At the ML-r²SCAN level, Y4Ge4P2Pd6Au (P-62m) shows a density of states at the Fermi energy of 0.42 per eV per atom.
According to ML-r²SCAN, YMgPtGa (F-43m) has a wavelength at the reflectance minimum of 504 nm.